Task: estimate the ML-HSE06 result for monoclinic CaMgCo2F8 (P2/c).
Answer: predicted band gap 5.26 eV

Q: What does ML-r2SCAN give for Sn2OsO6 (Pnnm)?
A: The high-frequency dielectric constant ε∞ (r2SCAN) is 6.19.

Task: estimate the ML-r2SCAN+rVV10 with HSE06 band edges result for Fd-3m La2Zr2O7(110) on P63/mmc SrIn2P2(0001).
Answer: band offset VBM(film) − VBM(substrate) -3.23 eV

Q: What does ML-r2SCAN+rVV10 give for K7Zr2Np6TlTe18 (C2/m)?
A: The predicted band gap is 0.34 eV.

Q: What does ML-r2SCAN give for Ru dissolved in Au at 400 K?
A: The intergranular segregation free energy is -0.10 eV.

Task: estimate the ML-r2SCAN+rVV10 result for monolayer phosphorene on TiN(110).
Answer: unrelaxed work of separation W_sep 2.02 J/m^2

Task: estimate the ML-r2SCAN result for rhombohedral Ca2GaAl3 (R-3m).
Answer: unscreened plasma frequency 5.93 eV

Q: What does ML-r2SCAN give for the triclinic CaZr7Co6 (001) surface (P-1)?
A: The work function φ is 2.82 eV.

Q: What does ML-r2SCAN+rVV10 give for the orthorhombic Mg3TeSe2 (100) surface (Fdd2) (from the bulk band edges)?
A: The E_vac − E_VBM is 6.28 eV.

Task: estimate the ML-r2SCAN result for N in hcp Co at 500 K.
Answer: intergranular segregation free energy -0.55 eV

Q: What does ML-r2SCAN give for the (103) surface of Zn4O5 (P42/nmc) (from the bulk band edges)?
A: The E_vac − E_VBM is 5.93 eV.

Task: estimate the ML model of the study of adsorption in HSE06 (starting from r2SCAN's structures) result for the rhombohedral Ti2AlMo2 (01-12) surface (R-3m).
Answer: energy of nitrogen adsorption with the Heyd–Scuseria–Ernzerhof (HSE06) functional -2.60 eV

Task: estimate the ML-r2SCAN result for orthorhombic BaLa3Ni3Ag4Pt (Pmma).
Answer: formation energy from the elements -0.38 eV atom⁻¹

Q: What does ML-r2SCAN+D3 give for melt-quenched amorphous GeSbTeSe (atomic ratio Ge:Sb:Te:Se = 26:17:27:30) (remark: a learned potential made the glass)?
A: The formation energy E_f is -0.06 eV atom⁻¹.

Task: estimate the ML-r2SCAN result for the monoclinic Cu2CdSiSe2Te2 (100) surface (C2).
Answer: E_vac − E_VBM 4.82 eV

Q: What does ML-r2SCAN give for the orthorhombic Y3TaN4 (201) surface (Cmmm)?
A: The work function φ is 1.64 eV.

Task: estimate the ML-r2SCAN result for monoclinic SrSi(VO4)2 (C2/c).
Answer: conduction-band effective mass 5.3 m₀

Task: estimate the ML model of a dielectric-dependent hybrid + SOC result for an AgNbO3/KTa0.5Nb0.5O3 heterostructure, pseudomorphic on SrTiO3(001) (remark: this method failed a lab check).
Answer: band offset CBM(second layer) − CBM(first layer) 0.23 eV

Q: What does ML-r2SCAN+U give for monoclinic Ba5SrFe6Cu4O20 (C2/c)?
A: The shear modulus is 53 GPa.

Q: What does ML-r2SCAN+rVV10 give for a SiGe (110) (F-43m)/YAlO3 (100) (Pnma) junction (remark: this method failed a lab check)?
A: The ideal work of separation is 1.67 J/m^2.

Q: What does ML-r2SCAN give for the rhombohedral V3NbC2 (01-12) surface (R-3m)?
A: The surface energy γ is 2.68 J/m^2.

Task: estimate the ML-r2SCAN+rVV10 result for CoZr16Br31 (R3m).
Answer: formation energy from the elements -1.50 eV atom⁻¹

Task: estimate the ML-r2SCAN+rVV10 result for bilayer Sc3Se4 (remark: this method failed a lab check).
Answer: W_sep 0.313 J/m^2

Task: estimate the ML-r2SCAN result for tetragonal SrMnGe (P4/mmm).
Answer: r2SCAN plasma frequency 0.65 eV